A fitted model's guesses for materials that may not exist (not calculations)

We ran ML-r²SCAN+U+rVV10 on YGdO3 (space group Pnma, orthorhombic) and found that its ΔEf is -3.8 eV per atom.